Machine-learning estimates, not calculations

estimated HSE06 gives Mo substituting for In immediately neighbouring F at a site normally held by P in zinc-blende InP an energy gain upon F_P(+1) + Mo_In(+1) → F_P–Mo_In(+2) of 0.62 eV.

ML-HSE06 predicts that a nearest-neighbor pair of Ti substituting for Zn and substitutional P on the Zn sublattice in wurtzite ZnO has a binding energy, neutral complex from neutral partners of -0.21 eV.

ML-estimated HSE06 predicts that Li at an interstitial site next to C substituting for Si in α-quartz SiO2 in P3221 has an association energy for C_Si(0) + Li_i(-1) + e⁻ → C_Si–Li_i(-2) of 2.4 eV.

ML-predicted HSE06 predicts that a complex of Sn at an In site and a Ni interstitial in CuAu-I ordered InGaAs2 in P-4m2 (an ordered alloy) has an energy gain upon Sn_In(+1) + Ni_i(0) → Sn_In–Ni_i(+1) of 0.06 eV.

ML-estimated HSE06 predicts that the 1NN complex of one N atom in an interstitial position with one Sr atom in place of a host Sn atom in α-SnO in P4/nmm has a binding energy (positive if they attract) (Fermi level at the conduction band's bottom) of 0.28 eV.

estimated HSE06 predicts that substitutional Ca on the B site immediately neighbouring La substituting for B in bulk hexagonal BN (remark: shallow levels aren't counted) has a transition level below conduction band (+3/+2) of 5.46 eV.

ML-predicted HSE06 gives a single Y atom replacing Ti directly beside one C atom in place of a host O atom in anatase (TiO2) a neutral complex dissociation energy of 2.59 eV.

estimated HSE06 gives an O interstitial beside a S atom occupying an O site in β-Ga2O3 a pair binding energy for a Fermi level at the conduction band's bottom of 0.48 eV.

estimated HSE06 predicts that Sr at a Si site beside P substituting for N in β-Si3N4 (remark: shallow levels aren't counted) has a +2/+1 thermodynamic level (from VBM) of 1.1 eV.

ML-HSE06 gives one Be atom in place of a host Ga atom adjacent to one Zr atom in place of a host Ga atom in zinc-blende GaAs in F-43m a binding energy of the neutral pair of 1.66 eV.

ML-estimated HSE06 predicts that the Nb_Hf-Sr_Hf complex in polar orthorhombic HfO2 (remark: shallow levels aren't counted) has a +1/-1 level, VBM-referenced of 1.06 eV.

estimated HSE06 gives an extra, interstitial Ga atom beside Sr on the Ga site in wurtzite GaN (remark: shallow levels aren't counted) a +2/0 charge-state transition energy above the VBM of 2.92 eV.

surrogate HSE06 predicts that Sc on Al's site next to interstitial O in α-Al2O3 (remark: shallow levels aren't counted) has a E_C − ε(+1/0) of 6.91 eV.

ML-predicted r2SCAN gives migration of interstitial sulfur in GaSb in F-43m (zinc-blende, charge 0) a hopping barrier for long-range diffusion of 0.87 eV.

ML-HSE06 predicts that lanthanum migration by the vacancy mechanism in SiC in P63mc (4H, on C's site, paired with a vacancy of C, charge +3) has a migration barrier of 5.16 eV.

surrogate HSE06 gives the first-neighbour pair formed by substitutional B on the La site and a single Li atom replacing Al in rhombohedral LaAlO3 in R-3c a binding energy with pair and constituents neutral of 1.26 eV.